Predictions of a model fitted to DFT (not simulated directly).

ML-hybrid DFT (HSE06) gives CdRuF6 [R-3] a predicted band gap Eg of 2.42 eV.

ML-DFT (r2SCAN) gives KBa3Hf2NbO10 [Amm2] an ε∞ of 4.23.